Machine-learning estimates, not calculations

When a defect pair of a K interstitial defect and a Li interstitial defect in alpha-quartz silica (space group P3221) is calculated with ML-HSE06, the binding energy (positive if they attract) (K_i(+1) + Li_i(+1) → K_i–Li_i(+2)) is -1.02 eV.